Surrogate-model predictions

We ran ML-HSE06 on I on O's site next to interstitial C in monoclinic HfO2 [P21/c] and found that its pairing energy for I_O••• + Cᵢ•••• → (I_O-Cᵢ)••••••• (energy cost of separating the pair) is -1.83 eV.
When a vacancy of O next to interstitial Be in hexagonal La2O3 [P-3m1] is calculated with surrogate HSE06, the pairing energy for Fermi level in the middle of the gap (energy cost of separating the pair) is -0.48 eV.
When the Sn-Li pair (Sn_Ga–Li_Ga) in wurtzite gallium mononitride is calculated with ML-HSE06, the pairing energy for Fermi level at the valence band maximum (energy cost of separating the pair) is 0.21 eV.
We ran ML-predicted HSE06 on the Mo-Ga pair (Mo_Si–Ga_Si) in hafnon (hafnium(IV) silicate) and found that its pairing energy for Fermi level at the valence band maximum (energy cost of separating the pair) is -0.14 eV.
When the Fe-As pair (Fe_Zn–As_Ga) in InGaZnO₄ (indium gallium zinc oxide) [P2/m, no. 10] (ordered alloy structure) is calculated with ML-HSE06, the pairing energy for neutral pair from neutral constituents (energy cost of separating the pair) is 0.1 eV.
When a pair made of an interstitial vanadium atom and Fe substituting for Ga in β-gallia [C2/m, no. 12] is calculated with ML-predicted HSE06, the pairing energy for Fermi level at the host's own trapped hole's level (energy cost of separating the pair) is -0.4 eV.
When P on Si's site next to interstitial Cr in diamond cubic Si [Fd-3m] is calculated with surrogate HSE06, the pairing energy for neutral pair from neutral constituents (energy cost of separating the pair) is 0.16 eV.
When the vacancy-W pair (V_Hf–W_Zr) in ordered Hf₀.₅Zr₀.₅O₂ [Pc, no. 7] (ordered alloy structure) is calculated with ML-predicted HSE06, the pairing energy for W_Zr× + V_Hf′′′′ → (W_Zr-V_Hf)′′′′ (energy cost of separating the pair) is 0.22 eV.
We ran ML-estimated HSE06 on F on As's site next to Si on Ga's site in zinc-blende GaAs [F-43m] and found that its pairing energy for neutral pair from neutral constituents (energy cost of separating the pair) is 0.77 eV.
We ran ML-HSE06 on Ga on Zr's site next to a vacancy of Zr in monoclinic ZrO2 [P21/c] and found that its pairing energy for Ga_Zr′ + V_Zr× → (Ga_Zr-V_Zr)′ (energy cost of separating the pair) is 0.65 eV.
We ran ML-HSE06 on the Ni-H pair (Niᵢ–Hᵢ) in wurtzite zinc monoxide [P6₃mc, no. 186] and found that its pairing energy for neutral pair from neutral constituents (energy cost of separating the pair) is 0.25 eV.
We ran ML-estimated HSE06 on the Se-Sc pair (Se_C–Sc_C) in 3C-carborundum [F-43m, no. 216] and found that its pairing energy for neutral pair from neutral constituents (energy cost of separating the pair) is 1.63 eV.